Rough figures, taken from calculations and perturbed at random

crystal  space group  case  method  remark  result
m-zirconia  -  F-Sr pair (FO–SrZr)  approximate DFT-HSE06  the host may rearrange around F_O–Sr_Zr(+1); the host may rearrange around Sr_Zr(0)  binding energy (positive if they attract) (F_O(+1) + Sr_Zr(0) → F_O–Sr_Zr(+1)) 0.76 eV
theta-alumina  C2/m, #12  vacancy-H pair (Vac(O)–H(i))  approximate DFT-HSE06  -  binding energy (positive if they attract) (v_O(0) + H_i(-1) → v_O–H_i(-1)) 0.19 eV
ferroelectric orthorhombic hafnium oxide  -  C-C pair (CO–CO)  approximate DFT-HSE06  a level of C_O–C_O may be missing  binding energy (positive if they attract) (C_O(-1) + C_O(0) → C_O–C_O(-1)) 4.15 eV
aluminum nitride  -  vacancy-H pair (Vac(N)–H(i))  approximate DFT-HSE06  -  binding energy (positive if they attract) (v_N(+1) + H_i(-1) → v_N–H_i(0)) 1.34 eV